Output of a DFT surrogate (not calculations):

When amorphous zirconia covered by crystalline V3HfC4, with 4.5 interfacial O atoms per nm² is calculated with ML-r²SCAN (remark: a learned potential made the glass; this method failed a lab check), the effective work function is 3.78 eV.
We ran ML-r²SCAN on AgPt2Ca5 (space group I4/mcm) and found that its bulk modulus is 42.7 GPa.
We ran ML-r2SCAN+rVV10 on monolayer HfS2 on ZrSiSe and found that its unrelaxed work of separation is 0.25 J/m².
We ran ML-r2SCAN+rVV10 on amorphous Ba–As–Te–Se (10 at.% Ba, 32 at.% As, 14 at.% Te and 44 at.% Se) (remark: a learned potential made the glass) and found that its formation energy is -0.26 eV/atom.
When a neutral Ag vacancy in In3GaAg4Te2Se6 (space group P-1) (Ag-rich) is calculated with ML-GGA-PBEsol, the formation energy is 0.52 eV.
We ran ML-r²SCAN on Zr4C2As (space group Cmcm) and found that its phonon-limited resistivity at 300 K is 49 μΩ cm.
We ran ML-HSE06+SOC on an InxAl1−xP (x = 0.875)/GaAs1−xSbx (x = 0.625) heterostructure, pseudomorphic on In0.25Al0.75As(001) (remark: this method failed a lab check) and found that its hole barrier from the first layer into the second is -1.13 eV.
We ran ML-r2SCAN with HSE06 band edges on a Pd2Ga contact to 6H-SiC(0001) (remark: this method failed a lab check) and found that its electron barrier is 1.27 eV.
When palladium(001) deposited on orthorhombic perovskite-structured strontium hafnate (001) is calculated with ML-r2SCAN+rVV10 with HSE06 band edges, the electron barrier is 2.69 eV.
We ran ML-r2SCAN+rVV10 on Fd-3m Ge(100) on P-3m1 SrMg2N2(10-11) (remark: this method failed a lab check) and found that its work of separation is 1.14 J/m².
We ran ML-r²SCAN on alpha-bismuth niobate and found that its mean lattice thermal conductivity with one isotope of each element at 300 K by the Boltzmann equation in r2SCAN is 2.62 W/(m K).
When TiMnSr2O6 (space group Fm-3m) is calculated with ML-r2SCAN+U, the shear modulus is 131 GPa.
We ran ML-r²SCAN on Fe–Co–Mo–B glass (61 at.% Fe, 10 at.% Co, 7 at.% Mo and 22 at.% B) (remark: a learned potential made the glass) and found that its formation energy is 0.04 eV/atom.
When amorphous Ti54Te17Si10Nb19 is calculated with ML-r²SCAN (remark: a learned potential made the glass; the modulus is about 15% above a fully relaxed glass's), the Young's modulus is 106 GPa.
When bismuth(0001) deposited on silica(100) (rutile type) is calculated with ML-r2SCAN+rVV10 with HSE06 band edges, the electron barrier is 2.01 eV.
When a Ni4VZr4P4(1 3 0) slab (space group I4/m) is calculated with ML-r²SCAN, the adsorption energy of H by r2SCAN is -1.15 eV.